Estimates, from a fitted model

Near room temperature, the ML-estimated Poisson's ratio ν of Na0.85Li0.15 is 0.32.